# Properties predicted by machine learning for real and hypothetical materials

cadmium gold sulfide Cd2Au2S3 [F222], (013) surface plane, from the bulk band edges / ML-r2SCAN+rVV10 / ionization energy: 5.89 eV
Sr2OS [Pmmn], (010) surface plane, from the bulk band edges / ML-r²SCAN / ionization energy: 4.01 eV
yttrium aluminum oxide YAl7O12 [R-3], (3-1-21) surface plane, from the bulk band edges / ML-r²SCAN / ionization energy: 7.11 eV
strontium lanthanum tantalum oxide Sr2LaTaO6 [C2/m], (31-1) surface plane, from the bulk band edges / ML-HSE06 / ionization energy: 6.42 eV
silver magnesium indium telluride AgMg2InTe4 [C2/c], (110) surface plane, from the bulk band edges / ML-HSE06 / ionization energy: 5.81 eV
HfOSe [P4/nmm], (001) surface plane, from the bulk band edges / ML-r²SCAN / ionization energy: 6.33 eV
barium cadmium antimonide Ba2Cd2Sb3 [C2/m], (111) surface plane, from the bulk band edges / ML-r2SCAN+rVV10 / ionization energy: 3.18 eV
barium vanadium oxide Ba2V2O7 [P-1], (121) surface plane, from the bulk band edges / ML-HSE06 / ionization energy: 8.09 eV
RbYF4 [Cmcm], (100) surface, from the bulk band edges / ML-HSE06 / ionization energy: 8.66 eV
ordered BeSe0.75S0.25 [R3m], (11-20) surface plane, from the bulk band edges / ML-HSE06 / ionization energy: 6.34 eV
hafnium tantalum oxide HfTa2O7 [P6_3/m], (11-21) surface plane, from the bulk band edges / ML-r²SCAN / ionization energy: 8.26 eV
CoF2 [C2/c], (111) surface, from the bulk band edges / ML-r²SCAN / ionization energy: 6.76 eV
strontium beryllium oxide SrBeO2 [P3_121], (01-12) surface plane, from the bulk band edges / ML-HSE06 / ionization energy: 6.31 eV
Bi2O2S [I4/mmm], (107) surface plane, from the bulk band edges / ML-r²SCAN / ionization energy: 5.09 eV
BaY2Si3O10 [P2_1/m], (100) surface plane, from the bulk band edges / ML-r²SCAN / ionization energy: 6.64 eV
C14H9CuNO5 [P2_1], (10-1) surface plane, from the bulk band edges / ML-r2SCAN+rVV10 / ionization energy: 5.73 eV
bismuth sulfide Bi2S5 [P1], (1-11) surface plane, from the bulk band edges / ML-r2SCAN+rVV10 / ionization energy: 5.31 eV
BaSrYTaO6 [P4_2/n], (201) surface plane, from the bulk band edges / ML-r²SCAN / ionization energy: 5.75 eV
CO2 [C2/c], (110) surface plane, from the bulk band edges / ML-HSE06 / ionization energy: 10.08 eV
C6H12N2O6P2Be2 [P21/c], (001) surface, from the bulk band edges / ML-HSE06 / ionization energy: 7.52 eV
palladium platinum sulfide PdPt31S32 [Immm], (101) surface plane, from the bulk band edges / ML-r2SCAN+rVV10 / ionization energy: 5.65 eV
indium oxide In2O3 [P-42_1c], (110) surface plane, from the bulk band edges / ML-r²SCAN / ionization energy: 6.44 eV
BaGe2 [Pnma], (100) surface, from the bulk band edges / ML-r²SCAN / ionization energy: 3.12 eV
SrCO3 [R-3c], (01-18) surface plane, from the bulk band edges / ML-r2SCAN+U / ionization energy: 6.03 eV
K2GeCl6 [P21/c], (010) surface, from the bulk band edges / ML-HSE06 / ionization energy: 8.22 eV
NaCa4B3N6 [Im-3m], (100) surface plane, from the bulk band edges / ML-HSE06 / ionization energy: 2.58 eV
BaZnGeS4 [I222], (010) surface, from the bulk band edges / ML-r2SCAN+rVV10 / ionization energy: 6.38 eV
NH4CoAsO4·H2O [Pmn2_1], (110) surface plane, from the bulk band edges / ML-r2SCAN+U+rVV10 / ionization energy: 5.69 eV
C11H19NO6 [P-1], (110) surface, from the bulk band edges / ML-HSE06 / ionization energy: 6.61 eV
Ca2NiCoSi4O12 [C2], (30-1) surface plane, from the bulk band edges / ML-HSE06 / ionization energy: 7.04 eV
gadolinium scandium oxide Gd3ScO6 [R-3], (01-12) surface plane, from the bulk band edges / ML-r²SCAN / ionization energy: 5.12 eV
strontium magnesium tungsten nitride SrMg2WN4 [Pmn2_1], (110) surface plane, from the bulk band edges / ML-r²SCAN / ionization energy: 3.46 eV